Estimates, from a fitted model

ML-estimated Poisson's ratio
Pt2MoAsP = 0.36
Mn3Ge4 = 0.22
CoBr3 = 0.26
MnNi1.6Cu0.4Sb = 0.38
Ti4AlC3 = 0.18
WZn4S7 (#216) = 0.28
MgSi2 = 0.29
Al2ZnFe4P = 0.26
CuCa0.05Cd0.95InSe3 = 0.36
MoC = 0.23
La0.1Ce0.9B6 = 0.20
YAsS = 0.23
Fe2Ga = 0.31
Cu6Sb5 = 0.30
Ni2Ge (#225) = 0.38
Ni9InCe2 = 0.32